Surrogate-model predictions

CdSe(111)A (F-43m)/CsO(010) (Immm) / ML-estimated r2SCAN+rVV10 / work of separation (WoS): 0.63 J m⁻²
TmTl(100) (Pm-3m)/BiVO4(010) (Pbcn) / ML-estimated r2SCAN+rVV10 (remark: this method failed a lab check: work of separation) / work of separation (WoS): 3.29 J m⁻²
SnS(100) (Pnma)/SrS(100) (Fm-3m) / ML-estimated r2SCAN+rVV10 / work of separation (WoS): 0.38 J m⁻²
V3Sb(100) (Pm-3n)/NaN3(11-20) (R-3m) / ML-estimated r2SCAN+rVV10 (remark: this method failed a lab check: work of separation) / work of separation (WoS): 0.95 J m⁻²
Fd-3m YNi2(110) on R-3m B(11-20) / ML-estimated r2SCAN+rVV10 (remark: this method failed a lab check: work of separation) / work of separation (WoS): 4.73 J m⁻²
P63/mmc NiAs(10-10) on R-3m SrSn2As2(0001) / ML-estimated r2SCAN+rVV10 / work of separation (WoS): 0.7 J m⁻²
Fm-3m KCl(100) on P-4m2 InGaSb2(100) [zincblende (110)] / ML-estimated r2SCAN+rVV10 / work of separation (WoS): 0.25 J m⁻²
VFeSb(100) (F-43m)/PdS2(001) (Pbca) / ML-estimated r2SCAN+rVV10 / work of separation (WoS): 1.5 J m⁻²
NiSi2(111) (Fm-3m)/RbAu(110) (Pm-3m) / ML-estimated r2SCAN+rVV10 (remark: this method failed a lab check: work of separation) / work of separation (WoS): 1.21 J m⁻²
Fm-3m BaF2(110) on Fm-3m NaF(100) / ML-estimated r2SCAN+rVV10 / work of separation (WoS): 0.45 J m⁻²
GdAlO3(100) (Pnma)/ZnS(110) (F-43m) / ML-estimated r2SCAN+rVV10 / work of separation (WoS): 1.52 J m⁻²
CuS(0001) (P63/mmc)/PdHg(101) (P4/mmm) / ML-estimated r2SCAN+rVV10 / work of separation (WoS): 1.44 J m⁻²
AuSn4(010) (Ccce)/Nb3B2(100) (P4/mbm) / ML-estimated r2SCAN+rVV10 / work of separation (WoS): 2.84 J m⁻²
Mg(10-10) (P63/mmc)/Cu(110) (Fm-3m) / ML-estimated r2SCAN+rVV10 / work of separation (WoS): 2.29 J m⁻²
Al(100) (Fm-3m)/LaMg(110) (Pm-3m) / ML-estimated r2SCAN+rVV10 / work of separation (WoS): 2.11 J m⁻²
LaRh(010) (Cmcm)/Li3As(10-11) (P63/mmc) / ML-estimated r2SCAN+rVV10 (remark: this method failed a lab check: work of separation) / work of separation (WoS): 1.02 J m⁻²